# Predictions of a model fitted to DFT for real and hypothetical materials (not simulated directly)

Crystal & Symmetry & System & Method & Result \\
\hline
monoclinic lanthanum tantalate (LaTaO4) & C2/c & (110) face, from the bulk band edges & ML-DFT-r2SCAN & ionization energy 5.2 eV \\
cubic AgBr (100) deposited on cubic GaP (110), fit 2 & - & - & ML-r2SCAN+rVV10 with HSE06 band edges & valence offset (film less substrate) -0.6 eV \\